| crystal | symmetry | system | method | remark | (0/+) defect level above the top of the valence band [eV] |
|---|---|---|---|---|---|
| Zn₂OS | I4̄2d | F replacing S (F_S) | ML-HSE06 hybrid DFT | further charges may be stable | 2.56 |
| KVO₃ (potassium metavanadate) | Cm | vanadium interstitial | ML-r2SCAN with HSE06 band edges | further charges may be stable | 3.13 |
| PbTe | Fm-3m | Ba on Pb's site | ML-HSE06 hybrid DFT | further charges may be stable | 0.01 |
| BaW2SeO9 | P21 | W on Se's site | ML-HSE06 hybrid DFT | further charges may be stable | 3.77 |
| Ba₄Zr₃O₁₀ | Fmm2 | Dy replacing Ba (Dy_Ba) | ML-HSE06 hybrid DFT | further charges may be stable; 4f levels left out | 4.75 |
| Ta₂HgS₆ | C2/m | Ta antisite on the Hg site (Ta_Hg) | ML-HSE06 hybrid DFT | further charges may be stable | 0.76 |
| o-hafnium oxide | Pca2₁ | Si replacing Hf (Si_Hf) | ML-r2SCAN with HSE06 band edges | further charges may be stable | 1.02 |
| La₂Si₂O₇ (lanthanum disilicate) | P1̄ | Zr replacing La (Zr_La) | ML-r2SCAN with HSE06 band edges | further charges may be stable | 4.93 |
| In₂S₅ | Cc | S antisite on the In site (S_In) | ML-HSE06 hybrid DFT | further charges may be stable | 0.59 |
| CdZn4O5 | I-4m2 | Fe on Cd's site | ML-HSE06 hybrid DFT | further charges may be stable | 1.52 |
| GaAsO₄ (gallium arsenate) | P3₁21 | Mg replacing Ga (Mg_Ga) | ML-HSE06 hybrid DFT | further charges may be stable | 0.40 |
| Cu₂CdSnSe₃S | Cm | interstitial H (Hᵢ) | ML-HSE06 hybrid DFT | further charges may be stable | 0.73 |
| CuZn2WO6 | P21/c | O vacancy | ML-r2SCAN with HSE06 band edges | further charges may be stable | 2.74 |
| Ca₂BiVO₆ | Cmc2₁ | Te replacing Bi (Te_Bi) | ML-r2SCAN with HSE06 band edges | further charges may be stable | 2.83 |
| Bi₂Si₄O₁₁ | P2/c | N replacing Si (N_Si) | ML-DD-RSH-CAM | further charges may be stable | 2.40 |
| NaLi₂TaS₂O₂ | I4̄2m | Na antisite on the Li site (Na_Li) | ML-r2SCAN with HSE06 band edges | further charges may be stable | 0.54 |
| La₃Sc₂₁SiO₃₈ | P6̄2c | missing O atom (v_O) | ML-r2SCAN with HSE06 band edges | further charges may be stable | 4.21 |
| CdSnAs2 | I-42d | Sn on Cd's site | ML-r2SCAN+rVV10 with HSE06 band edges | further charges may be stable | 0.36 |
| CaMg₂S₃ | P3̄m1 | Mg antisite on the Ca site (Mg_Ca) | ML-r2SCAN with HSE06 band edges | further charges may be stable | 0.07 |
| SrZrN₂ | I4₁/amd | interstitial H (Hᵢ) | ML-HSE06 hybrid DFT | further charges may be stable | 1.23 |
| dolomite-type MgSn(BO₃)₂ | - | Si replacing B (Si_B) | ML-r2SCAN with HSE06 band edges | further charges may be stable | 4.59 |
| Li₃Sr₂TaN₄ | Pnnm | N interstitial (Nᵢ) | ML-HSE06 hybrid DFT | further charges may be stable | 0.91 |
| RbInO | C2/m | N on O's site | ML-HSE06 hybrid DFT | further charges may be stable | 0.02 |
| BaZrS₃ (barium zirconium sulfide) | Pnma | F replacing S (F_S) | ML-r2SCAN+rVV10 with HSE06 band edges | further charges may be stable | 1.80 |